| crystal | functional | remark | unrelaxed interfacial separation energy per unit area [J/m2] |
|---|---|---|---|
| ReTi gate electrode on HfSiO4 | ML-DFT (r2SCAN) | a learned potential made the glass | 2.62 |
| Nb3Sr gate electrode on SiO2 | ML-DFT (r2SCAN) | a learned potential made the glass | 2.32 |
| Sr3Ir gate electrode on ZrO2 | ML-DFT (r2SCAN) | a learned potential made the glass | 2.72 |
| Tc on amorphous Al2O3 with 7 O/nm² between them | ML-DFT (r2SCAN) | a learned potential made the glass | 1.92 |
| largely disordered Hf3La gate electrode on HfO2, interfacial oxygen 2 nm⁻² | ML-DFT (r2SCAN) | a learned potential made the glass | 3.84 |
| ScSn gate electrode on ZrO2, interfacial oxygen 7 nm⁻² | ML-DFT (r2SCAN) | a learned potential made the glass | 3.74 |
| Fe3Pt on amorphous ZrO2 | ML-DFT (r2SCAN) | a learned potential made the glass | 1.97 |
| NbTa gate electrode on ZrO2 | ML-DFT (r2SCAN) | a learned potential made the glass | 3.55 |